According to ML-r²SCAN shifted to the HSE06 gap, Li8In8Te9Se3O4 (space group Pca21) has an estimated excess of the optical onset over the energy gap of 0.137 eV. At the ML-r²SCAN level, rhombohedral MgAs2Te4 (space group #166) shows a high-frequency edge of the phonon DOS of 259 cm^-1. According to ML-r²SCAN shifted to the HSE06 gap, triclinic CaNbO4 (space group #2) has a birefringence (λ = 589 nm) of 0.176. At the ML-r²SCAN level, Ga8Sb7As (space group F-43m) shows a phonon contribution to the Helmholtz free energy (T = 298 K) of -35 meV per atom. According to ML-r²SCAN, tetragonal RbKMgS2 (space group #119) has a non-SOC r2SCAN band gap of 3.31 eV. According to ML-r²SCAN, monoclinic Ho2Ti4O11 (space group #15) (at 300 K) has a κL,c of 3.07 W m⁻¹ K⁻¹. At the ML-r²SCAN level, orthorhombic Ca9Ga12Ge3Ir2 (space group #65) shows an interband imaginary permittivity ε″ at 1 eV of 24.0. At the ML-r²SCAN+rVV10 level, rhombohedral Ra2PF (space group #166) shows a mh* (ab plane) of 3.8 mₑ. According to ML-r²SCAN, tetragonal Rh2PtZn4 (space group #139) has an interband imaginary permittivity ε″ at 5 eV of 6.39. At the ML-r²SCAN + spin-orbit coupling level, monoclinic Ca3CdAs2S14 (space group #3) shows a magnitude of the valence-band spin splitting of 0.12 meV. At the ML-r²SCAN level, LaGdSc6O12 (space group C2/m) shows an intensity of the strongest IR band of 2869 km/mol. At the ML-r²SCAN+rVV10 level, BeTe(110) (F-43m) on top of LaP(100) (Fm-3m) shows a smallest cross-interface atomic separation of 2.11 Å.